Within ML-r²SCAN+U+rVV10 and HSE06, K<sub>3</sub>MnBr<sub>5</sub> in P-4m2, #115 is found to have a static relative permittivity of 5.7.
Within ML-HSE, NiWNF5 in Cm is found to have a static relative permittivity of 5.6.
Within ML-r²SCAN+U, with HSE06's ε∞, Ba<sub>2</sub>Mn(OH)<sub>6</sub> in P2<sub>1</sub>/c, #14 is found to have a static relative permittivity of 14.
Fr<sub>2</sub>Sr<sub>5</sub>Ca<sub>3</sub>Zn<sub>3</sub>Sb<sub>8</sub> in C2/c, #15 was studied in ML-r²SCAN and r²SCAN+rVV10, where its static relative permittivity equals 17.
Ba<sub>3</sub>PbNiO<sub>6</sub> in R-3c, #167 was studied in ML-r²SCAN+U and HSE06, where its static relative permittivity equals 15.
CsNiF<sub>3</sub> in C2/m, #12 was studied in ML-r²SCAN+U and HSE06, where its static relative permittivity equals 6.2.
Cs<sub>3</sub>KHf<sub>2</sub>O<sub>6</sub> in P-1, #2 was studied in ML-r²SCAN, where its static relative permittivity equals 11.
Within ML-r²SCAN and r²SCAN+rVV10, AlSiSe<sub>3</sub> in I-42d, #122 is found to have a static relative permittivity of 8.
Within ML-r²SCAN+U, double perovskite La<sub>2</sub>CoFeO<sub>6</sub> in R-3, #148 is found to have a static relative permittivity of 29.
Li<sub>2</sub>SrSn<sub>2</sub>Te<sub>4</sub> in R-3m, #166 was studied in ML-HSE06+D3, where its static relative permittivity equals 47.
ZnIn2SiSb4 in I-4 was studied in ML-r²SCANh, where its static relative permittivity equals 15.
CaCl2F8 in C2/c was studied in ML-r²SCAN, where its static relative permittivity equals 5.9.
HDyO2 in Pnma was studied in ML-r²SCAN, where its static relative permittivity equals 12.
Within ML-r²SCAN and r²SCAN+rVV10, Tb(OH)<sub>2</sub>Cl in P2<sub>1</sub>/m, #11 is found to have a static relative permittivity of 9.
Within ML-r²SCAN, La<sub>4</sub>LuGaAl<sub>2</sub>O<sub>12</sub> in R-3, #148 is found to have a static relative permittivity of 31.
Rb<sub>2</sub>CaGeO<sub>4</sub> in I-42m, #121 was studied in ML-HSE, where its static relative permittivity equals 9.
NiGaS<sub>2</sub>Cl in Cc, #9 was studied in ML-r²SCAN and r²SCAN+rVV10, where its static relative permittivity equals 8.
RbGa<sub>2</sub>AlF<sub>8</sub> in Cmme, #67 was studied in ML-r²SCAN, where its static relative permittivity equals 9.
Within ML-r²SCANh, LuCoWS3O3 in C2/c is found to have a static relative permittivity of 13.
BaCuYSe<sub>3</sub> in Cmcm, #63 was studied in ML-r²SCAN, where its static relative permittivity equals 15.
SrLaAgSeTe2 in Cmcm was studied in ML-r²SCAN and r²SCAN+rVV10, where its static relative permittivity equals 15.
ZrSeCl<sub>3</sub> in C2/c, #15 was studied in ML-r²SCAN+U+rVV10 and HSE06, where its static relative permittivity equals 6.5.
Within ML-r²SCAN and r²SCAN+rVV10, LiBiP<sub>2</sub>S<sub>6</sub> in P-1, #2 is found to have a static relative permittivity of 23.
Ge<sub>2</sub>Se<sub>2</sub>AsP<sub>3</sub> in C2, #5 was studied in ML-r²SCAN, where its static relative permittivity equals 11.